These calculated values have been blurred a little, so none is exact

| crystal | space group | system | functional | remark | acceptor ionization energy (0/1-) [eV] |
|---|---|---|---|---|---|
| wurtzite AlN | - | N-site S complexed with Al-site Hf | approximate hybrid DFT (HSE06) | at or just beyond a band edge in HSE06 | 5.7 |
| Cu2O | Pn-3m | Mg on Cu's site | approximate hybrid DFT (HSE06) | the host may rearrange around Mg_Cu(-1) | 1.98 |